Values estimated by a neural network for possibly hypothetical materials (not first-principles results).

formula	theory	remark	density [g/cm^3]
amorphous Si₀.₆₃B₀.₃₇OxNy (N/(N+O) = 0.53)	ML-r²SCAN+rVV10	a learned potential made the glass	2.4
amorphous In₀.₆₃Ga₀.₂₆Zr₀.₁₁O₁.₅₅₅	ML-r²SCAN+rVV10	a learned potential made the glass	6.3
(SiO2)0.907(La2O3)0.093 glass	ML-r²SCAN+rVV10	a learned potential made the glass	3.0
amorphous Ge₅S₆₉Se₂₆	ML-r²SCAN+rVV10	a learned potential made the glass	2.7
amorphous Al63La23Hf14 oxide	ML-r²SCAN+rVV10	a learned potential made the glass	5.1
amorphous N₁₂Ta₂₂Ti₄Zr₆₂	ML-r²SCAN	a learned potential made the glass	8.4
amorphous In₀.₆₂Y₀.₃₈O₁.₅	ML-r²SCAN+rVV10	a learned potential made the glass	6.2
amorphous Al₃₉Ni₈Zr₅₃	ML-r²SCAN	a learned potential made the glass	5.5
amorphous Si0.44Sn0.33Ge0.23Ox	ML-r²SCAN+rVV10	a learned potential made the glass	3.9
amorphous B₁₆Fe₇₄La₁₀	ML-r²SCAN	a learned potential made the glass	7.0
amorphous Sc57La22Si21 oxide	ML-r²SCAN+rVV10	a learned potential made the glass	4.3
amorphous La₁₈Ni₆₉Ta₁₃	ML-r²SCAN	a learned potential made the glass	9.4
amorphous B₁₅Fe₆₉P₁₆	ML-r²SCAN	a learned potential made the glass	6.9
amorphous B₀.₅₄Si₀.₂₅Ti₀.₁₄Ga₀.₀₇O₁.₆₉₅	ML-r²SCAN+rVV10	a learned potential made the glass	2.4
amorphous As₁₁Ge₂₉Sb₂₉Se₃₁	ML-r²SCAN+rVV10	a learned potential made the glass	5.2
amorphous Si₀.₄₈Al₀.₄Ca₀.₁₂O₁.₆₈	ML-r²SCAN+rVV10	a learned potential made the glass	2.6
amorphous Ge₂₇Sb₃₀Sn₁₃Te₃₀	ML-r²SCAN+rVV10	a learned potential made the glass	5.9
amorphous Si₀.₆₂B₀.₃₈OxNy (N/(N+O) = 0.25)	ML-r²SCAN+rVV10	a learned potential made the glass	2.2
amorphous Ge₄₉Mo₁₈Si₁₉Zr₁₄	ML-r²SCAN	a learned potential made the glass	6.6
amorphous Sb36Ga5Se59	ML-r²SCAN+rVV10	a learned potential made the glass	5.2
amorphous Y₀.₅La₀.₃₂Al₀.₁₈O₁.₅	ML-r²SCAN+rVV10	a learned potential made the glass	5.2
amorphous Mg₀.₄₃Ba₀.₂₈Zr₀.₁₆Hf₀.₁₃O₁.₂₉	ML-r²SCAN+rVV10	a learned potential made the glass	5.2
amorphous Ta₆₉Ti₁₉Zr₁₂	ML-r²SCAN	a learned potential made the glass	12.9
amorphous Fe70B22Ga8	ML-r²SCAN	a learned potential made the glass	7.3